# Estimates from a network trained on simulations (not calculations)

GaCa₃O (P3m1) | ML-r²SCAN+rVV10 | compression modulus: 45.5 GPa
amorphous Si41La40B19 oxide | ML-r²SCAN+rVV10 (remark: a learned potential made the glass) | Young's modulus of elasticity: 69 GPa
amorphous La76Ta18Al6 oxide | ML-r²SCAN with HSE06's shift (remark: a learned potential made the glass; this method failed a lab check) | predicted E_Tauc: 5.08 eV
I4/mcm SrS₂(001)/P2₁/c As₂Se₃(010) | ML-r²SCAN+rVV10 (remark: this method failed a lab check) | work of separation: 0.45 J m⁻²